Estimates, from a fitted model

Table. ML-estimated second-order elastic constant C44 [GPa].
Ti0.48V0.52 (Im-3m) 38.3
F21InTe3 10.1
Al0.6033Ga0.3697Te 14.0
C12La21Ru8Sn7 32.9
LiHg3Cl7 7.2
Br3Tl 6.5
Gd0.63Be0.37 26.9
CdF3Na 17.9
SiTa3 100
GdAl3 61
Co2Ni 92
Ag0.82Au0.18 46.5
C2Ru 156
B4Ge3Ir11Yb2 86
Mo2O8Si 34.3
Al1.9Cd0.081Fe2.485Mg0.069Mn0.44O12Si3 91